Machine-learning estimates, not calculations

crystal	symmetry	case	functional	migration barrier [eV]
SnO2	P42/mnm	Fe migration by the vacancy mechanism, rutile, on Sn's site, paired with a vacancy of Sn, charge -3	ML-DFT-HSE06	2.52